amorphous SrBiAlOx (Sr:Bi:Al = 50:28:22) | ML-r2SCAN+rVV10 (remark: a learned potential made the glass) | formation energy: -2.61 eV/atom
GaAs0.6875Sb0.3125/In0.1875Al0.5625Ga0.25As heterojunction on a (001) GaAs substrate | ML-HSE06 + spin-orbit coupling (remark: this method failed a lab check) | hole barrier from the first layer into the second: 0.73 eV
intermetallic Ba3Au4Zn2Al2 (0001) surface [P-3m1] | ML-r²SCAN | work function: 1.89 eV
Bi2O3 (bismuth oxide) [P-421c], N_O defect | ML-r2SCAN with HSE06 band edges (remark: further charges may be stable) | transition level above valence band (+1/0): 0.87 eV
Ba2Se3 (barium selenide) [Cmc21] | ML-optB86b-vdW | energy of formation: -1.68 eV/atom
Al3OF7 (0 0 1) surface [C2], from the bulk band edges | ML-HSE06 | ionization energy: 11.60 eV
a-Al0.8Ca0.2O1.4/Ge interface | ML-r2SCAN with hybrid band edges (remark: a learned potential made the glass; this method failed a lab check) | electron barrier: 2.85 eV
amorphous Ta-Si-O-N (cation ratio Ta:Si = 56:44, N/(N+O) = 0.23) | ML-HSE06 (remark: a learned potential made the glass) | estimated gap with tail states: 3.46 eV
AuGa2 contact on AlN(0001) | ML-r2SCAN with HSE06 band edges (remark: this method failed a lab check) | electron barrier: 2.39 eV
URhSi [Pnma] | ML-r²SCAN | energy of formation: -0.80 eV/atom
intermetallic Ca2Ir3NiGa4 [P-4m2] | ML-r²SCAN | plasma frequency: 3.82 eV
MgTi3Ga2Sn3O16 [Pca21] | ML-r²SCAN | static permittivity: 23.6
ZnNiPdO4 (zinc nickel palladium oxide) [P4122] | ML-r2SCAN, quasi-harmonic to first order | mean linear thermal expansion at 300 K by r2SCAN: 6.1 10⁻⁶/K
intermetallic Ta4W5 [P-3m1] | ML-r²SCAN | bulk modulus: 264 GPa
β-Al0.25In0.25Ga1.5O3/β-Al1.5Ga0.5O3 heterojunction on a (001) β-Ga2O3 substrate | an ML model of a dielectric-dependent hybrid + spin-orbit coupling (remark: this method failed a lab check) | electron barrier from the first layer into the second: 1.25 eV
K2S3 (potassium sulfide) [Pnma], (2 0 1)-oriented surface | ML-r2SCAN+rVV10 | ionization energy: 3.77 eV